Properties predicted by machine learning (not simulated directly)

Crystal & Functional & ρ [g/cm³] \\
\hline
a-Mg–Si–Al–La–O (16.8 at.% Mg, 16.8 at.% Si, 4 at.% Al, 2.4 at.% La and 60 at.% O) & an ML model of a learned potential & 3.0 \\
amorphous As67Ga29Ti4 oxynitride with 32% N & an ML model of a learned potential & 4.2 \\
a-GeSiSbTeSe (atomic ratio Ge:Si:Sb:Te:Se = 16:13:10:51:10) & an ML model of a learned potential & 4.9 \\
amorphous Ce50Si41Al9 oxynitride with 13% N & an ML model of a learned potential & 3.9 \\
a-GeTeSe (atomic ratio Ge:Te:Se = 19:65:16) & an ML model of a learned potential & 5.1 \\
amorphous Ti69Si31 oxide & an ML model of a learned potential & 3.5 \\
amorphous Si51Ta43Al6 oxynitride with 32% N & an ML model of a learned potential & 5.0 \\
a-SiAsSbSe (atomic ratio Si:As:Sb:Se = 7:21:9:63) & an ML model of a learned potential & 4.2 \\